Estimated by a model fitted to DFT

## GaN (P63mc), Cl_N bound to a nearest-neighbour N vacancy [+3], wurtzite
ML-predicted HSE06 results
hopping barrier for long-range diffusion: 4.13 eV

## bulk 2H-MoS2, N on S's site next to interstitial Mn
estimated HSE06 results
binding energy at E_F = mid-gap: 1.53 eV

## zinc-blende CdTe, Si on the Cd site next to a Ni_i interstitial
ML-estimated HSE06 results
remark: shallow levels aren't counted
+2/0 charge-state transition energy above the VBM: 1.2 eV

## beta-Si3N4, K on the Si sublattice in the first coordination shell of one C atom in place of a host N atom
ML-estimated HSE06 results
complex binding energy for total charge +2: 2.39 eV